These calculated values have been blurred a little, so none is exact.

The approximate HSE06 data give the migration barrier (in all three dimensions) for interstitial Ta diffusion in O3Sc2 (No. 206, bixbyite, doubly positive, unpaired electrons: 3) (remark: If the spin changes on the way, to 1 unpaired electrons, the barrier in r2SCAN could be as low as 2.02 eV; If the spin changes on the way, to 1 unpaired electrons, the barrier in HSE06 could be as low as 2.12 eV) as about 2.19 eV.
The approximate HSE06 functional places the binding energy (positive if they attract) (Mg_Hf(-2) + Ta_Hf(0) → Mg_Hf–Ta_Hf(-2)) for Mg on Hf's site next to Ta on Hf's site in HfO2 (Pca21) at 0.2 eV.
Approximate HSE06 + SOC | CdS/Hg0.1875Zn0.625Cd0.1875S on GaAs(001) | electron barrier from the first layer into the second | about 0.40 eV
Checked the approximate dielectric-dependent hybrid + SOC hole barrier from the first layer into the second for KTa0.75Nb0.25O3/Ba0.5Sr0.5GeO3 on SrTiO3(001) and got -0.72 eV.
For Cl on O's site next to interstitial H in α-Al2O3 (R-3c), we find the approximate PBE0 transition level above valence band (+2/0) to be 6.10 eV.
For a cubic SrTiO3(100)/trigonal ZrSe2(0001) junction, the conduction offset (film less substrate) at the approximate r2SCAN+rVV10 with HSE06 band edges level of theory is 2.8 eV.
